Machine-learning estimates, not calculations

1. Tm(10-10) deposited on MoSi2(110): ML-r²SCAN+rVV10 ideal work of separation 3.4 J/m2
2. PdSi(101) deposited on Ta2Ni(110): ML-r²SCAN+rVV10 ideal work of separation 4.1 J/m2